Estimated by a model fitted to DFT

HfO2 (Pca21), interstitial Cr atom as a nearest neighbour of the Mo_Hf substitutional defect | ML-HSE06 (remark: shallow levels aren't counted) | (-4/-5) level measured from the valence band maximum 5.83 eV